# Surrogate-model predictions for possibly hypothetical materials (not calculations)

[ML-r2SCAN meta-GGA] Zn2SiS2 in Imm2, Zn–Si antisite pair, charge: 0: swap energy ΔE_swap for two nearby atoms = 1.61 eV
[ML-r2SCAN+rVV10] BaRhSb in P-6m2, Rh–Sb antisite pair, charge: 0: swap energy ΔE_swap for two nearby atoms = 1.61 eV
[ML-r2SCAN meta-GGA] Ta3SnBi2S6 in P63/mmc, Bi–Ta antisite pair, charge: 0: swap energy ΔE_swap for two nearby atoms = 5.05 eV
[ML-r2SCAN meta-GGA] SrSn(BO3)2 in R-3, Sr–Sn antisite pair, charge: 0: swap energy ΔE_swap for two nearby atoms = 3.96 eV
[ML-r2SCAN meta-GGA] Hf4Sc11S6N5 in P-3m1, Sc–S antisite pair, charge: 0: swap energy ΔE_swap for two nearby atoms = 5.30 eV
[ML-r2SCAN+rVV10] Y8AsNp3Se3 in R-3m, As–Np antisite pair, charge: 0: swap energy ΔE_swap for two nearby atoms = 1.79 eV
[ML-r2SCAN meta-GGA] GeAs2O5 in Pbcn, O–Ge antisite pair, charge: 0: swap energy ΔE_swap for two nearby atoms = 8.80 eV
[ML-r2SCAN meta-GGA] Ti5Nb5Ge3Bi3 in R3, Bi–Nb antisite pair, charge: 0: swap energy ΔE_swap for two nearby atoms = 2.11 eV
[ML-r2SCAN+rVV10] Cs2KTlCl6 in Fm-3m, K–Cs antisite pair, charge: 0: swap energy ΔE_swap for two nearby atoms = 0.62 eV
[ML-r2SCAN meta-GGA] MgGa3 in Pm-3m, Ga–Mg antisite pair, charge: 0: swap energy ΔE_swap for two nearby atoms = 0.30 eV
[ML-r2SCAN meta-GGA] CaPd6Ga4 in P-6m2, Ga–Pd antisite pair, charge: 0: swap energy ΔE_swap for two nearby atoms = 1.21 eV
[ML-r2SCAN meta-GGA] ScCu2 in Fd-3m, Cu–Sc antisite pair, charge: 0: swap energy ΔE_swap for two nearby atoms = 1.66 eV